Every entry in this file is a machine-learned estimate of what the listed functional would return, not a calculated or measured result. Some random noise has been added.

For the relaxed work of separation (cost per unit area of detaching the film, with the impurity on the more favourable face) for a film of W(110) on orthorhombic perovskite-type LaScO3(100) with N at a coverage of 3/4 ML at the interface (remark: this method failed a lab check: a work of adhesion's change between two substrates), the ML-r2SCAN+rVV10 value is about 1.60 J/m2.
Next is a film of Pb(111) on Si-ended RuSi(111) (caesium chloride structure) with C impurities at 7.8e14 cm⁻² at the interface (remark: not checked against measurements), where ML-r2SCAN puts the relaxed work of separation (cost per unit area of detaching the film, with the impurity on the more favourable face) at about 0.9 J/m2.
ML-r2SCAN predicts the relaxed film-substrate work of separation for Sn(100) in contact with rock salt-type VC(001) across an interface containing a sheet density of 3.9e14 Cl atoms per cm² (remark: not checked against measurements) to be 0.3 J/m².
According to ML-r2SCAN+rVV10, the work of adhesion (energy per area to part the interface into relaxed surfaces, leaving the impurity where the energy is lower) for an interface holding 3.7e14 atoms/cm² of S between Au(001) and CaMoO4(001) (scheelite structure) (remark: this method failed a lab check: a work of adhesion's change between two substrates) equals 0.42 J/m².
Checked the ML-r2SCAN impurity-modified work of separation for the Re(0001)/AlN(11-20) (wurtzite structure) junction incorporating Mn at a coverage of 0.69 ML (remark: not checked against measurements) and got 2.9 J/m2.
Estimated work of separation (relaxed separated slabs minus the joined interface, per unit area, with the impurity on its preferred side) for the In(101)/tetragonal zirconia-type ZrO2(001) boundary decorated with C impurities at 2.9e14 cm⁻² (remark: not checked against measurements) (ML-r2SCAN): 0.5 J/m2.
If you need the relaxed adhesion energy (work per area to split the interface, minimized over which surface keeps the impurity) for SiO2(001) (α-cristobalite structure) covered first with 13.9 atoms of S per square nanometre and then with Ag(111) (remark: not checked against measurements), ML-r2SCAN gives 0.3 J/m².
The relaxed separation energy per unit area for the Al(001)-on-Ti-ended TiB2(0001) (aluminium diboride structure) interface carrying 1.08 ML of S (remark: this method has passed no lab check, and failed one on pairs that react), according to ML-r2SCAN+rVV10, is about 1.59 J/m2.
Using ML-r2SCAN, we find that the work of separation (relaxed separated slabs minus the joined interface, per unit area, with the impurity on its preferred side) for the Ta(110)/TiO2-ended SrTiO3(001) (cubic perovskite structure) interface after the addition of Cr at a coverage of 3/4 ML (remark: not checked against measurements) is about 2.1 J/m2.
Here the work of separation (relaxed separated slabs minus the joined interface, per unit area, with the impurity on its preferred side) for an overlayer of Mo(110) on FeSi-type CoSi(110) with an amount of S equivalent to 0.92 ML at the buried interface (remark: this method has passed no lab check, and failed one on pairs that react) is given by ML-r2SCAN+rVV10 as 1.7 J/m².
Note on Al(111) on B-ended AlB2(0001) (aluminium diboride structure) with Cr impurities at 1.2e15 cm⁻² trapped beneath the film (remark: this method has passed no lab check, and failed one on pairs that react): relaxed separation work with ML-r2SCAN+rVV10 is 4.5 J/m².
According to ML-r2SCAN, the work of adhesion (energy per area to part the interface into relaxed surfaces, leaving the impurity where the energy is lower) for an interface holding Si at a coverage of 1/3 ML between W(110) and ZrO2(110) (polar orthorhombic hafnia structure) (remark: not checked against measurements) equals about 1.3 J/m2.
ML-r2SCAN+rVV10 | anti-CdI2-type Ta2C(01-11) coated with Nb(110), with F at a coverage of 0.33 ML at the boundary (remark: this method has passed no lab check, and failed one on pairs that react) | work of separation after relaxation | about 2.08 J/m²
Note on Si3N4(0001) (α-silicon nitride structure) covered first with H at an areal density of 7.7 nm^-2 and then with Ni(111) (remark: this method failed its lab check): relaxed film-substrate work of separation with ML-r2SCAN+rVV10 is 1.70 J/m2.
Entry for the Ir(001)/baddeleyite-type ZrO2(-111) interface with Ti at a dose of 4.5e14 cm^-2 (remark: not checked against measurements): ML-r2SCAN work of separation after relaxation = 1.75 J/m2.
For the interface between Au(111) and SrF2(111) (fluorite structure) containing 8.9e14 Cl atoms per square centimetre (remark: this method failed a lab check: a work of adhesion's change between two substrates), the ML-r2SCAN+rVV10 work of separation is 0.4 J/m².
